Surrogate-model predictions

| Crystal | Space group | System | Functional | Migration barrier [eV] |
|---|---|---|---|---|
| ZnTe | F-43m | Si migration by the vacancy mechanism, zinc-blende, on Zn's site, paired with a vacancy of Zn, charge -2 | ML-predicted HSE | 1.73 |